orthorhombic Au1 Co6 Li3 Pd4 Ti2 (Pmmn) / ML-DFT (r2SCAN) / ρ: 8.71 g/cc